{"formula": "BH4N5Cl", "sg": "Cc", "xc": "ML-r2SCAN with spin–orbit coupling", "r²SCAN bandgap including SOC [eV]": 3.91}